Estimated by a model fitted to DFT

Task: estimate the estimated r2SCAN+rVV10 result for the MgSiN2(100)–CuAu(101) interface (remark: this method failed its lab check).
Answer: interfacial cleavage energy 1.62 J m⁻²

Task: estimate the estimated r2SCAN+rVV10 result for the WSi2(110)–Ir(111) interface (remark: this method has passed no lab check, and failed one on pairs that react).
Answer: interfacial cleavage energy 4.75 J m⁻²

Q: What does estimated r2SCAN+rVV10 give for CaAg(111) on top of Xe(100) (remark: this method failed a lab check: work of separation)?
A: The work of separation (WoS) is 0.14 J m⁻².

Task: estimate the estimated r2SCAN+rVV10 result for CoAl(100) on top of Ta2N(0001).
Answer: work of separation (WoS) 6.31 J m⁻²

Q: What does estimated r2SCAN+rVV10 give for the LaPO4(010)–Al(111) interface (remark: this method failed a lab check: a work of adhesion's change between two substrates)?
A: The interfacial cleavage energy is 0.57 J m⁻².

Q: What does estimated r2SCAN+rVV10 give for AlTi4N3(0001) on top of AuSn(0001)?
A: The work of separation (WoS) is 3.67 J m⁻².

Q: What does estimated r2SCAN+rVV10 give for Ru(0001) on top of Ag2BaSnS4(001) (remark: this method failed a lab check: work of separation)?
A: The work of separation (WoS) is 2.29 J m⁻².

Q: What does estimated r2SCAN+rVV10 give for Fm-3m LaMg3(100) on Fm-3m PbS(100) (remark: this method failed a lab check: work of separation)?
A: The work of separation (WoS) is 1.68 J m⁻².

Q: What does estimated r2SCAN+rVV10 give for InAs(110) on top of HfS2(0001)?
A: The work of separation (WoS) is 0.22 J m⁻².

Task: estimate the estimated r2SCAN+rVV10 result for InBi(001) on top of NbC(100).
Answer: work of separation (WoS) 0.76 J m⁻²

Q: What does estimated r2SCAN+rVV10 give for ScPd3(111) on top of WN(0001)?
A: The work of separation (WoS) is 5.01 J m⁻².

Task: estimate the estimated r2SCAN+rVV10 result for Si2N2O(010) on top of RbCl(100).
Answer: work of separation (WoS) 1.41 J m⁻²